formula & space group & theory & electrical resistivity at 300 K [μΩ-cm] \\
\hline
orthorhombic ordered Ta$_{0.5}$Nb$_{0.5}$B & Amm2 & ML-r²SCAN & 9.8 \\
triclinic Sc$_4$Te$_8$TiV & P1 & ML-GGA-PBEsol & 115 \\
orthorhombic Al$_{12}$CoMn & Amm2 & ML-r²SCAN & 47 \\
cubic BInZr$_3$ & Pm-3m & ML-r²SCAN & 49 \\
cubic Ga$_3$OsTm & Pm-3m & ML-r²SCAN & 42.0 \\
orthorhombic Al$_3$GeY$_2$ & Pmm2 & ML-r²SCAN & 28.7 \\
orthorhombic Mn$_3$Se$_8$Ta$_2$ & C222$_1$ & ML-r²SCAN & 153 \\
Sc5Zr3N8 & R-3m & ML-r²SCAN & 11.7 \\
cubic Ir$_7$Sn$_6$Ti$_4$ & Im-3m & ML-r²SCAN & 136 \\
orthorhombic Au$_3$Ba$_2$Cu$_5$ & Ibam & ML-r²SCAN & 32.5 \\
monoclinic GaSe$_4$Sn$_6$Te$_4$ & Cm & ML-r²SCAN & 116 \\
monoclinic MgNbO$_4$Pd$_{10}$Te$_4$ & C2 & ML-r²SCAN & 79 \\